Predictions of a model fitted to DFT for known or invented materials (not simulated directly):

| compound | symmetry | system | method | remark | result |
|---|---|---|---|---|---|
| LaFeZr2N4 | C222 | neutral N vacancy, N-rich | ML-r²SCAN | - | defect formation enthalpy ΔHf 2.5 eV |
| Zn3CoSe4 | Pmc2_1 | - | ML-r²SCAN | without LO-TO splitting | highest-frequency Γ mode without LO–TO splitting 240 cm-1 |
| Ca2BiVO6 | Cmc2_1 | Bi-site Sn (Sn(Bi)) | ML-r2SCAN with HSE06 band edges | further charges may be stable | ε(0/-) − Ev 2.3 eV |
| Li4NpPaCd2O12 | Cmmm | - | ML-r²SCAN | - | r2SCAN electronic dielectric constant 4.7 |